- Ba0.513Eu0.499Hf0.202Ti0.808O2.93: ML-estimated band gap ~ 0.9 electronvolts
- Hf0.1Ta0.9C0.94: ML-estimated highest Γ-point phonon frequency ~ 647 cm⁻¹